Values estimated by a neural network for known or invented materials (not simulated directly).

* ScSr2CrO5 (I4/mcm, no. 140): ML-r2SCAN+U and HSE06 phonon contribution to the static permittivity 14.7
* ScGa(BO3)2 (R-3): ML-r2SCAN and r2SCAN+rVV10 phonon contribution to the static permittivity 7.9
* GdYO2S (P3m1, no. 156): ML-r²SCAN phonon contribution to the static permittivity 8.9
* Sr3Nb2O8 (C2/c, no. 15): ML-r²SCAN phonon contribution to the static permittivity 9.0
* K4MgP2 (R-3m): ML-r2SCAN and r2SCAN+rVV10 phonon contribution to the static permittivity 3.73
* Sr3SiO (Imma, no. 74): ML-r²SCAN phonon contribution to the static permittivity 18.0
* SnBr2F2 (I4/mmm, no. 139): ML-r²SCAN phonon contribution to the static permittivity 3.67
* Ba3TaSb3O (Pnma, no. 62): ML-r2SCAN and HSE06 phonon contribution to the static permittivity 5.8
* EuBi2O4Br (P4/mmm, no. 123): ML-r2SCAN and HSE06 phonon contribution to the static permittivity 18.7
* Fr2AgInCl6 (R-3m, no. 166): ML-r2SCAN and r2SCAN+rVV10 phonon contribution to the static permittivity 4.6
* BaFe3(VO4)3 (Imma, no. 74): ML-r2SCAN+U and HSE06 phonon contribution to the static permittivity 13.0
* Na3Mg2ZnF12 (P21/c, no. 14): ML-r²SCAN phonon contribution to the static permittivity 4.9